Rough figures, taken from calculations and perturbed at random

monoclinic HfO2, nearest-neighbor pair of an extra, interstitial lithium atom and nitrogen at an oxygen site / approximate HSE06 (remark: N_O–Li_i(+5) may not be converged) / binding energy (positive if they attract) (N_O(+4) + Li_i(+1) → N_O–Li_i(+5)) -0.1 eV
θ-Al2O3, hafnium replacing an aluminum atom paired with a hydrogen atom at an interstitial site / approximate HSE06 / thermodynamic charge transition level (-1/-2) from the valence band 6.64 eV